Rough figures, taken from calculations and perturbed at random

wurtzite GaN, Li at a Ga site; approximate HSE06; transition level above valence band (-1/-2) 1.89 eV
wurtzite AlN, Ga substituting for Al paired with substitutional Mg on the Al sublattice; approximate HSE06; transition level for 0/-1 relative to the VBM 0.69 eV
4H-SiC, first-neighbour pair formed by the F_C substitutional defect and substitutional C on the Si site; approximate HSE06; (+2/+1) level measured from the valence band maximum 1.74 eV
o-HfO2 [Pca21], Si in place of one Hf atom next to an O atom at an interstitial site; approximate HSE06 (remark: some electrons of Si_Hf–O_i(-4) may be the host's own); thermodynamic -2/-4 level above the valence band 5.62 eV